Properties predicted by machine learning for known or invented materials (not calculations):

Si-Ti-Y-O glass (cation ratio Si:Ti:Y = 42:39:19)
functional: ML-r2SCAN
remark: a learned potential made the glass
static k value: 12

AlAs0.6875P0.3125/In0.5625Al0.4375P on Ge(110)
functional: ML-HSE06 + spin-orbit coupling
remark: this method failed a lab check
conduction band lineup (In$_{0.5625}$Al$_{0.4375}$P measured from AlAs$_{0.6875}$P$_{0.3125}$): 0.1 eV

ZrOs/GaSb(001) metal-semiconductor junction
functional: ML-r2SCAN with HSE06 band edges
remark: this method failed a lab check
Φ$_{Bn}$: 0.3 eV

PdGeO$_4$ (space group I$\bar{4}$m2)
functional: ML-r2SCAN
remark: without LO-TO splitting
highest Γ-point phonon frequency: 741 cm-1